Estimated by a model fitted to DFT

Calculations on Ni2In3(10-10)/hexagonal MoS2(0001) with estimated r²SCAN+rVV10 (remark: this method failed a lab check: work of separation) yield a work of separation W_sep of 0.87 J/m2.